Approximate values from a learned model for known or invented materials (not first-principles results).

## SnO monolayer in contact with Re(0001)
ML-r²SCAN+rVV10 with HSE06 band edges results
remark: this method failed a lab check
Schottky barrier height for electrons: 1.59 eV

## InSe monolayer in contact with CoSi2(111)
ML-r²SCAN+rVV10 with HSE06 band edges results
remark: this method failed a lab check
Schottky barrier height for electrons: 0.74 eV